Estimated by a model fitted to DFT

With surrogate r2SCAN+rVV10, we obtain for a Ti₂O (011̄1)/GeSe (100) junction (remark: this method failed a lab check: work of separation) a work of separation of 1.82 J/m^2.
With surrogate r2SCAN+rVV10, we obtain for a BiTi₈O₇ (010)/MgIn₂S₄ (100) junction (remark: this method failed a lab check: work of separation) a work of separation of 1.25 J/m^2.